Note: every value here is a machine-learned estimate of the named method's result; none was calculated or measured. Some random noise has been added.

Property: pair binding energy (neutral charge states, negative if unbound); system: a pair of adjacent defects in hafnon, HfSiO4 comprising an interstitial Ag atom and the Bi-on-Si substitution; ML-estimated HSE06 value: 1.9 eV.
The ML-estimated HSE06 data give the binding energy (drop in energy from two distant neutral defects to one neutral pair) for the C-on-O substitution with an interstitial Li atom as its nearest neighbour in Ga2O3 as 1.8 eV.
The ML-estimated HSE06 pair dissociation energy (energy needed to split the neutral pair into isolated neutral defects) for P occupying one O site in the first coordination shell of the Mn_Si substitutional defect in HfSiO4 (I41/amd) is about 2.8 eV.
For one S atom in place of a host O atom next to interstitial Hf in In2O3, we find the ML-estimated HSE06 binding energy (separated minus paired, all defects neutral) to be -0.3 eV.
For reference, the ML-estimated HSE06 binding energy (energy released when two neutral defects form a neutral pair) for substitutional Re on the Mo site and substitutional Ta on the Mo site in adjacent positions in the MoS2 (P63/mmc) lattice is 0.2 eV.
For Bi substituting for Mo adjacent to a single F adatom in monolayer MoTe2 (remark: all defects neutral), ML-estimated HSE06 gives the binding energy as 1.3 eV.
For the 1NN complex of Mo substituting for Ti with the Au interstitial in anatase TiO2, the ML-estimated HSE06 pair binding energy (neutral charge states, negative if unbound) is -0.1 eV.
Based on ML-estimated HSE06, the association energy (energy released on pairing, with all species neutral) for the nearest-neighbour configuration of an extra N atom between lattice sites and an extra Hf atom between lattice sites in zinc-blende AlAs is estimated at 2.74 eV.
Method: ML-estimated HSE06; property: pair binding energy; structure: Re substituting for Zn and Ni at an interstitial site side by side in wurtzite ZnO (remark: all defects neutral); value: 1.5 eV.
The short answer is that the ML-estimated HSE06 neutral-state binding energy for the 1NN complex of Zr at an interstitial site with one H atom in an interstitial position in bulk 2H-WS2 is 1.0 eV.
Turning to a single W interstitial with the Si-on-W substitution as its nearest neighbour in WS2 (P63/mmc), the ML-estimated HSE06 pair stabilization energy (energy saved by combining two neutral defects into a neutral complex) amounts to about 2.7 eV.
